Surrogate-model predictions

crystal, symmetry, system, method, result
monoclinic HfO2, P2_1/c, complex of a substitutional Be impurity at the Hf site and the Hf vacancy, surrogate HSE06, binding energy of the complex (positive if bound) for E_F = E_v + E_g/2 -0.92 eV
beta-SiC, -, complex of a substitutional Cd impurity at the C site and a substitutional Sr impurity at the Si site, ML-HSE06, binding energy of the complex (positive if bound) for Cd_{C}^{-1} + Sr_{Si}^{-1} ⇌ (Cd_{C}–Sr_{Si})^{-2} 1.52 eV